{"compound": "SrCa2Rh", "space_group": "Pnma", "method": "ML-DFT (r2SCAN)", "formation energy [eV atom⁻¹]": -0.25}
{"compound": "TaWSe4", "space_group": "Cmcm", "method": "ML-DFT (r2SCAN)", "Drude plasma energy ħΩ_p [eV]": 2.18}
{"compound": "NaGdHfSe4", "space_group": "Pm", "system": "(010) surface", "method": "ML-RPBE", "E_ads of CH₃ (RPBE) [eV]": 1.35}
{"compound": "GaGeSi2N5", "space_group": "P21/c", "method": "ML-r2SCAN+rVV10, without spin-orbit coupling, over all directions", "electron effective mass [m_e]": 0.38}
{"compound": "tetragonal BeK₂Po₄Si (101)", "space_group": "I-4", "method": "ML-DFT (r2SCAN)", "surface energy σ [J/m^2]": 0.19}
{"compound": "C17H17N3OS", "space_group": "P-1", "method": "ML-hybrid DFT (HSE06)", "estimated band-gap energy [eV]": 3.48}
{"compound": "amorphous Ta₂O₅-Nb₂O₅-SiO₂ (26.1 mol% SiO₂ and 21.7 mol% Nb₂O₅, balance Ta₂O₅)", "method": "ML-DFT (r2SCAN)", "remark": "a learned potential made the glass", "static relative permittivity εr": 16.3}
{"compound": "ScNb2Si2", "space_group": "P4/mbm", "system": "(221) surface", "method": "ML-DFT (r2SCAN)", "work function [eV]": 4.01}
{"compound": "orthorhombic GeO₄Ti", "space_group": "Cmmm", "method": "ML-DFT (r2SCAN)", "ε(0)": 54.8}
{"compound": "Sn in Ag at 400 K", "method": "ML-DFT (r2SCAN)", "ΔG_seg (bulk → GB) [eV]": -0.17}
{"compound": "orthorhombic barium nickel germanide (BaNi₂Ge₂)", "space_group": "Cmcm", "system": "(110) face", "method": "ML-DFT (r2SCAN)", "DFT-r2SCAN adsorption energy of atomic sulfur [eV]": -2.09}
{"compound": "hexagonal cobalt arsenide (Co₃As)", "space_group": "P6₃/mmc", "system": "(10-11) face", "method": "an ML model of the study of adsorption in HSE06+D4 (starting from r2SCAN's structures)", "O adsorption energy (HSE06+D4) [eV]": 0.10}
{"compound": "YIn(PO4)2", "space_group": "P4/nmm", "system": "O vacancy", "method": "ML-hybrid DFT (HSE06)", "remark": "further charges may be stable", "acceptor ionization energy (0/-) [eV]": 5.22}
{"compound": "orthorhombic Sb₂TeY₃", "space_group": "Immm", "method": "ML-r2SCAN+rVV10", "modulus of rigidity (G) [GPa]": 41.0}
{"compound": "Imm2 Cu2SnTe3(010) on R-3m Bi2Se3(0001)", "method": "ML-r2SCAN+rVV10 with HSE06 band edges", "remark": "this method failed a lab check", "n-type Schottky barrier height [eV]": -0.76}
{"compound": "olivine-type Ca₂Se₄Si", "method": "ML-r2SCAN+rVV10", "effective mass of holes [m_e]": 1.58}
{"compound": "monolayer ZrNCl in contact with Re(0001)", "method": "ML-r2SCAN+rVV10", "unrelaxed W_sep [J/m^2]": 0.45}
{"compound": "Ni₃Se₂(01-12)/YPO₄(110) stack", "method": "ML-r2SCAN+rVV10 with HSE06 band edges", "remark": "this method failed a lab check", "n-type Schottky barrier height [eV]": 3.77}
{"compound": "ScIr2 on InGaP2(001)", "method": "ML-DFT (r2SCAN)", "γ_int [J/m^2]": 0.04}
{"compound": "orthorhombic ScFeCoSn intermetallic", "space_group": "Pmm2", "method": "ML-PBEsol+SOC", "intrinsic resistivity at 300 K [μΩ-cm]": 85}
{"compound": "hexagonal O₃RhSc₃Sn₂", "space_group": "P-62m", "method": "ML-DFT (r2SCAN)", "Drude plasma energy ħΩ_p [eV]": 4.09}
{"compound": "orthorhombic Al₂Ca₂O₁₃ReZr₃", "space_group": "Pbcn", "method": "ML-DFT (r2SCAN)", "ε(0)": 17.3}
{"compound": "orthorhombic zinc scandium gallium oxide (ZnScGaO₄)", "space_group": "Imma", "system": "evaluated at temperature T = 300 K", "method": "ML-DFT (r2SCAN)", "lattice thermal conductivity κ_pure of isotopically pure material [W m⁻¹ K⁻¹]": 14.5}
{"compound": "apatite-type FO₁₂Pb₅V₃", "method": "ML-DFT (r2SCAN)", "electron effective mass [m_e]": 4.2}